Machine-learning estimates, not calculations

[ML-HSE06] α-quartz GeO2 (P3121), Sr on Ge's site next to interstitial Cr (remark: shallow levels aren't counted): (+1/0) level relative to the valence band maximum = 1.8 eV
[surrogate HSE06] molybdenite (molybdenum disulfide) (No. 194), complex of a substitutional Cl impurity at the S site and Fe in an interstitial position (Cl_S–Fe_i) (remark: shallow levels aren't counted): (+1/0) level relative to the valence band maximum = 1.21 eV
[ML-HSE06] c-boron nitride, complex of a substitutional Sb impurity at the B site and K in an interstitial position (Sb_B–K_i) (remark: shallow levels aren't counted): (+3/+2) level relative to the valence band maximum = 2.93 eV
[estimated HSE06] zinc-blende SiGe (F-43m), interstitial Mn next to interstitial Ni, an ordered alloy (remark: shallow levels aren't counted): (+2/+1) level relative to the valence band maximum = 0.13 eV
[surrogate HSE06] wurtzite GaN (P63mc), F on N's site next to I on N's site (remark: shallow levels aren't counted): (+4/+2) level relative to the valence band maximum = 1.54 eV
[ML-estimated HSE06] bromellite (beryllium oxide), complex of a substitutional In impurity at the Be site and a substitutional W impurity at the Be site (In_Be–W_Be) (remark: shallow levels aren't counted): (+1/0) level relative to the valence band maximum = 6.67 eV
[estimated HSE06] cubic scandium oxide (No. 206), complex of a substitutional P impurity at the Sc site and a substitutional S impurity at the O site (P_Sc–S_O) (remark: shallow levels aren't counted): (+4/+2) level relative to the valence band maximum = 1.5 eV
[ML-estimated HSE06] beta-gallium oxide (No. 12), complex of a substitutional Nb impurity at the Ga site and a Ga self-interstitial (Nb_Ga–Ga_i) (remark: shallow levels aren't counted): (+5/+3) level relative to the valence band maximum = 2.02 eV
[estimated HSE06] beta-silicon nitride, complex of a substitutional B impurity at the Si site and a substitutional Ca impurity at the Si site (B_Si–Ca_Si) (remark: shallow levels aren't counted): (−2/−3) level relative to the valence band maximum = 2.99 eV
[ML-HSE06] aluminum nitride (AlN), complex of a substitutional P impurity at the Al site and a substitutional Zr impurity at the Al site (P_Al–Zr_Al) (remark: shallow levels aren't counted): (−1/−2) level relative to the valence band maximum = 5.07 eV
[estimated HSE06] wurtzite ZnO (P63mc), F on O's site next to Si on O's site (remark: shallow levels aren't counted): (+3/+1) level relative to the valence band maximum = 0.53 eV
[ML-estimated HSE06] HfZrO4 (Pc), interstitial F next to interstitial H, an ordered alloy (remark: shallow levels aren't counted): (+1/0) level relative to the valence band maximum = 0.9 eV
[estimated HSE06] alpha-alumina (No. 167), complex of a substitutional Na impurity at the Al site and a substitutional Ti impurity at the Al site (Na_Al–Ti_Al) (remark: shallow levels aren't counted): (+2/+1) level relative to the valence band maximum = 0.22 eV
[ML-HSE06] 4H-silicon carbide, complex of a substitutional S impurity at the C site and a substitutional S impurity at the C site (S_C–S_C) (remark: shallow levels aren't counted): (+1/0) level relative to the valence band maximum = 2.82 eV
[ML-estimated HSE06] ferroelectric orthorhombic hafnium oxide, complex of a substitutional Al impurity at the Hf site and Na in an interstitial position (Al_Hf–Na_i) (remark: shallow levels aren't counted): (0/−1) level relative to the valence band maximum = 5.89 eV
[ML-predicted HSE06] monoclinic IGZO (InGaZnO4) (No. 10), complex of a substitutional Al impurity at the Zn site and a substitutional As impurity at the O site (Al_Zn–As_O), atomically ordered alloy (remark: shallow levels aren't counted): (+1/0) level relative to the valence band maximum = 1.65 eV
[estimated HSE06] α-quartz SiO2 (P3221), As on Si's site next to Nb on Si's site (remark: shallow levels aren't counted): (0/−1) level relative to the valence band maximum = 5.69 eV
[ML-predicted HSE06] zinc selenide (ZnSe), complex of a substitutional N impurity at the Se site and O in an interstitial position (N_Se–O_i) (remark: shallow levels aren't counted): (+1/0) level relative to the valence band maximum = 0.02 eV
[surrogate HSE06] tetragonal strontium titanate (No. 140), complex of a substitutional Ag impurity at the Ti site and a substitutional Cu impurity at the Ti site (Ag_Ti–Cu_Ti) (remark: shallow levels aren't counted): (0/−1) level relative to the valence band maximum = 0.61 eV
[ML-predicted HSE06] silicon (Si), complex of a substitutional I impurity and Co in an interstitial position (I_Si–Co_i) (remark: shallow levels aren't counted): (+2/+1) level relative to the valence band maximum = 0.54 eV
[ML-predicted HSE06] sinoite (disilicon dinitride oxide), complex of a substitutional C impurity at the Si site and a substitutional P impurity at the Si site (C_Si–P_Si) (remark: shallow levels aren't counted): (−3/−5) level relative to the valence band maximum = 6.58 eV
[ML-estimated HSE06] hexagonal La2O3 (P-3m1), interstitial Be next to interstitial Fe (remark: shallow levels aren't counted): (+5/+4) level relative to the valence band maximum = 1.27 eV
[ML-predicted HSE06] fluorite calcium fluoride, complex of a substitutional Hf impurity at the Ca site and Cr in an interstitial position (Hf_Ca–Cr_i) (remark: shallow levels aren't counted): (0/−1) level relative to the valence band maximum = 8.74 eV
[estimated HSE06] monoclinic zirconia, complex of a substitutional Ba impurity at the Zr site and a substitutional Sc impurity at the Zr site (Ba_Zr–Sc_Zr) (remark: shallow levels aren't counted): (0/−1) level relative to the valence band maximum = 0.91 eV
[surrogate HSE06] C (Fd-3m), Ti on C's site next to interstitial Mn (remark: shallow levels aren't counted): (+1/0) level relative to the valence band maximum = 3.33 eV
[surrogate HSE06] rutile SnO2 (P42/mnm), La on Sn's site next to Mg on Sn's site (remark: shallow levels aren't counted): (−2/−3) level relative to the valence band maximum = 2.2 eV
[surrogate HSE06] zircon (ZrSiO4), complex of a substitutional C impurity at the Si site and the O vacancy (C_Si–V_O) (remark: shallow levels aren't counted): (0/−2) level relative to the valence band maximum = 5.52 eV
[estimated HSE06] HfSiO4 (I41/amd), Ge on Si's site next to P on O's site (remark: shallow levels aren't counted): (+1/−1) level relative to the valence band maximum = 2.86 eV
[surrogate HSE06] gallium antimonide (GaSb), complex of a substitutional Na impurity at the Ga site and N in an interstitial position (Na_Ga–N_i) (remark: shallow levels aren't counted): (0/−1) level relative to the valence band maximum = 0.04 eV